Estimated by a model fitted to DFT

Q: What does surrogate HSE06 give for an interstitial Cu atom and the Cr_i defect side by side in monoclinic HfO2?
A: The stabilization energy of the pair in Cr_i(-1) + Cu_i(+1) → Cr_i–Cu_i(0) is 0.88 eV.

Q: What does surrogate HSE06 give for Cu in place of one Si atom paired with Sc substituting for Si in alpha-quartz SiO2 (space group P3221)?
A: The neutral complex dissociation energy is 1.46 eV.

Q: What does estimated HSE06 give for a Sr atom occupying a Ge site beside Al replacing a Ge atom in alpha-quartz GeO2 (space group P3121)?
A: The binding energy (positive if they attract) (Al_Ge(0) + Sr_Ge(+1) → Al_Ge–Sr_Ge(+1)) is 1.82 eV.

Q: What does estimated HSE06 give for the Cu interstitial directly beside substitutional Cu on the Sn site in litharge-type SnO?
A: The fixed-charge binding energy for Cu_Sn(0) + Cu_i(+1) → Cu_Sn–Cu_i(+1) is 0.45 eV.

Q: What does ML-estimated HSE06 give for the 1NN complex of one C atom in place of a host P atom with Sr occupying one Ga site in 3C-GaP?
A: The reaction energy gain for C_P(-1) + Sr_Ga(+1) → C_P–Sr_Ga(0) is 0.92 eV.

Q: What does surrogate HSE06 give for Re at a site normally held by Zn next to a single Li interstitial in B4 ZnO?
A: The binding energy (positive if they attract) (between neutral defects) is -0.44 eV.

Task: estimate the estimated HSE06 result for the Mg_Hf substitutional defect adjacent to Cd on the Zr sublattice in HfZrO4 (space group Pc) (an ordered alloy).
Answer: Fermi-level-dependent binding energy at mid-gap -0.47 eV

Task: estimate the estimated HSE06 result for a single C interstitial directly beside Si occupying one Zn site in cubic ZnSe.
Answer: binding energy (positive if they attract) (Fermi level at mid-gap) 0.97 eV

Q: What does ML-estimated HSE06 give for a complex of the Te_As substitutional defect and the Mo_Ga substitutional defect at nearest-neighbour separation in ZB GaAs?
A: The binding energy (positive if they attract) (Fermi level at the valence band's top) is -0.4 eV.

Q: What does estimated HSE06 give for substitutional Mn on the Ga site and a single Mn atom replacing Ga on neighbouring sites in hexagonal GaN?
A: The binding energy associated with Mn_Ga(0) + Mn_Ga(+1) → Mn_Ga–Mn_Ga(+1) is 0.55 eV.

Task: estimate the surrogate HSE06 result for S on O's site next to Se on O's site in α-Al2O3.
Answer: neutral-state association energy 0.3 eV

Task: estimate the ML-HSE06 result for the F_i-Fe_i complex in silicon.
Answer: binding energy in the neutral charge state 1.26 eV